Surrogate-model predictions

* HfSiO4 in I41/amd, nearest-neighbour pair of La at a site normally held by Si and the Zr-on-Hf substitution: surrogate HSE06 energy gain upon La_Si(+1) + Zr_Hf(0) → La_Si–Zr_Hf(+1) 0.28 eV
* h-BN in P63/mmc, Cu_i interstitial beside silicon on the nitrogen site: ML-estimated HSE06 binding energy of the complex formed via Si_N(-1) + Cu_i(+1) → Si_N–Cu_i(0) 2.36 eV
* rhombohedral LaAlO3 in R-3c, interstitial Mn next to interstitial vanadium (V, which isn't a vacancy): estimated HSE06 association energy for Mn_i⁺² + vanadium_i⁺² → (Mn_i–vanadium_i)⁺⁴ (isolated defects minus complex) -0.09 eV
* β-Si3N4, Sc_Si-H_i complex: ML-HSE06 charge-conserving binding energy for Sc_Si(-1) + H_i(+1) → Sc_Si–H_i(0) 1.23 eV
* monoclinic HfO2, substitutional Li on the Hf site immediately neighbouring the Ba_Hf substitutional defect: estimated HSE06 binding energy with the Fermi level at mid-gap -0.52 eV
* wurtzite AlN, As on N's site next to interstitial N: ML-estimated HSE06 neutral-state association energy 0.61 eV
* 4H-SiC, 1NN complex of an extra N atom between lattice sites with the Sc_Si substitutional defect: ML-estimated HSE06 fixed-charge binding energy for Sc_Si(-1) + N_i(+1) → Sc_Si–N_i(0) 1.2 eV
* 2H-WSe2, Mo_W substitutional defect as a nearest neighbour of Zn occupying one W site: ML-predicted HSE06 complex binding energy with E_F at the valence band's top 0.04 eV
* Hf0.5Zr0.5O2 in hafnia's polar orthorhombic form, with Hf and Zr in alternate (001) planes, single Mg atom replacing Zr and substitutional Ta on the Hf site on neighbouring sites: ML-HSE06 charge-conserving binding energy for Mg_Zr(-2) + Ta_Hf(0) → Mg_Zr–Ta_Hf(-2) 0.12 eV
* monoclinic ZrO2, substitutional Si on the O site as a nearest neighbour of F substituting for O: ML-HSE06 binding energy for all-neutral constituents 2.26 eV
* rock-salt MgO, 1NN complex of Sn occupying one Mg site with substitutional Al on the Mg site: ML-predicted HSE06 fixed-charge binding energy (q = +1) 0.15 eV
* tetragonal rutile SnO2, single N atom replacing O in the first coordination shell of substitutional Sr on the Sn site: estimated HSE06 binding energy (positive if they attract) (N_O(+2) + Sr_Sn(0) → N_O–Sr_Sn(+2)) 3.62 eV